ML-HSE06 + SOC gives the Ge0.25Si0.75/Si0.875Ge0.03125Sn0.09375 interface on Ge(110) (remark: this method failed a lab check) a CBM of Si0.875Ge0.03125Sn0.09375 relative to Si0.75Ge0.25 of 0.0 eV.